Machine-learning estimates, not calculations

ML-HSE06 hybrid DFT predicts that Al on Cd's site next to interstitial H in zinc-blende CdTe (F-43m) has a pair binding energy (> 0 is attractive) for Al_Cd^{1+} + H_i^{1-} -> (Al_Cd–H_i)^{0} of 0.77 eV.